Estimated by a model fitted to DFT

compound & theory & W$_{sep}$ [J/m²] \\
\hline
hexagonal Zr$_5$Al$_3$C(10$\bar{1}$0)/hexagonal La(0001) interface & ML-estimated r²SCAN+rVV10 & 2.43 \\